According to ML-r2SCAN+rVV10, amorphous Ge₄₇Se₂₉S₂₄ (at.%) (remark: a learned potential made the glass) has a Young's modulus of 30 GPa.